Predictions of a model fitted to DFT for known or invented materials:

With ML-r2SCAN and r2SCAN+rVV10, we obtain for CuAlP2S6 (space group R3) a high-frequency dielectric constant of 6.13.
Calculations on 1L BiOI supported on NbS2 with ML-r2SCAN+rVV10 with HSE06 band edges (remark: this method failed a lab check) yield a barrier height Φ_Bn of 1.31 eV.
With ML-GGA-PBEsol, we obtain for NiAuTe (space group C2/m) a resistivity ρ at 300 K of 28.3 μΩ cm.
Calculations on ScTaNbNiIr2 (space group Pm) with ML-r²SCAN yield a plasma energy of 3.41 eV.